Calculated results with some random noise added

Task: estimate the approximate HSE result for Sn on Hf's site next to Sr on Hf's site in monoclinic HfO2 in P21/c (remark: the host may rearrange around Sn_Hf–Sr_Hf(+1); a lower state of Sn_Hf–Sr_Hf(+1) may be missing; the host may rearrange around Sr_Hf(+2)).
Answer: binding energy of the complex (Fermi level at the host's own trapped hole's level, positive = bound) 0.06 eV